Surrogate-model predictions

RbO(011) covered by InBi(102) by surrogate r2SCAN+rVV10 (remark: this method failed a lab check: work of separation) -> work of interfacial separation 0.44 J/m^2
film of Nb(110) on HfSi2(101) (C49 type) by surrogate r2SCAN+rVV10 (remark: this method has passed no lab check, and failed one on pairs that react) -> work of separation (WoS) 3.86 J/m^2
WP2(010) covered by Ti5Si3(10-10) by surrogate r2SCAN+rVV10 -> work of interfacial separation 3.34 J/m^2
I4/mcm Ta5Si3(101) on Pm-3m NbIr3(111) by surrogate r2SCAN+rVV10 -> work of interfacial separation 5.01 J/m^2
P4/nmm ZrSiS(001) on I4/mcm Ba3SiO5(001) by surrogate r2SCAN+rVV10 (remark: this method failed a lab check: work of separation) -> work of interfacial separation 0.5 J/m^2
SiC(110) (F-43m) covered by Nb2B3(010) by surrogate r2SCAN+rVV10 (remark: this method failed a lab check: work of separation) -> work of interfacial separation 4.24 J/m^2
TlSbTe2(0001) covered by K2Pt(111) by surrogate r2SCAN+rVV10 -> work of interfacial separation 0.57 J/m^2
Cs2SnCl6(111) covered by TiSe2(0001) by surrogate r2SCAN+rVV10 (remark: this method failed a lab check: work of separation) -> work of interfacial separation 0.26 J/m^2
CaP(10-10) covered by Co2MnSi(110) by surrogate r2SCAN+rVV10 (remark: this method failed a lab check: work of separation) -> work of interfacial separation 2.17 J/m^2
film of Ti(0001) on Al2O3(01−12) (corundum structure) by surrogate r2SCAN+rVV10 (remark: this method failed a lab check: a work of adhesion's change between two substrates) -> work of separation (WoS) 2.55 J/m^2
Fe(110) covered by 1T'-MoTe2(001) by surrogate r2SCAN+rVV10 -> work of interfacial separation 1.63 J/m^2
ThCl4(100) covered by PdCoO2(0001) by surrogate r2SCAN+rVV10 (remark: this method failed a lab check: work of separation) -> work of interfacial separation 0.71 J/m^2
MgO(100) covered by TiTc(111) by surrogate r2SCAN+rVV10 (remark: this method failed a lab check: work of separation) -> work of interfacial separation 1.12 J/m^2
Ag2BaSnS4(010) covered by Fe(110) by surrogate r2SCAN+rVV10 (remark: this method failed a lab check: work of separation) -> work of interfacial separation 1.92 J/m^2
C2/m Ni3Sn4(20-1) on Fm-3m YP(100) by surrogate r2SCAN+rVV10 -> work of interfacial separation 1.42 J/m^2
ZnO(10-10) covered by Ca2ZnN2(110) by surrogate r2SCAN+rVV10 -> work of interfacial separation 1.52 J/m^2
film of Cu(001) on TaN-terminated TaN(10−11) (tungsten carbide structure) by surrogate r2SCAN+rVV10 (remark: this method has passed no lab check, and failed one on pairs that react) -> work of separation (WoS) 2.83 J/m^2
Mo(110) covered by NbP(101) by surrogate r2SCAN+rVV10 -> work of interfacial separation 4.34 J/m^2
P-3m1 TiTe2(0001) on P4/mmm TiAl(001) by surrogate r2SCAN+rVV10 -> work of interfacial separation 2.26 J/m^2
B(10-11) covered by BaPdS2(010) by surrogate r2SCAN+rVV10 -> work of interfacial separation 1.34 J/m^2
Pt2Si(101) covered by Nb5Se4(110) by surrogate r2SCAN+rVV10 -> work of interfacial separation 1.55 J/m^2
film of Ti(0001) on Zr-terminated ZrB2(0001) (aluminium diboride type) by surrogate r2SCAN+rVV10 (remark: this method has passed no lab check, and failed one on pairs that react) -> work of separation (WoS) 4.26 J/m^2
cubic CdS(100) covered by PrOCl(001) by surrogate r2SCAN+rVV10 -> work of interfacial separation 0.58 J/m^2
P6222 TaGe2(0001) on Fm-3m ThP(100) by surrogate r2SCAN+rVV10 -> work of interfacial separation 2.16 J/m^2